formula	space group	functional	ρ_calc [g/cm3]
ScPdGa2	Cmcm	ML-r2SCAN meta-GGA	7.25
C20H16N4O16La2	P-1, #2	ML-r²SCAN+rVV10	2.36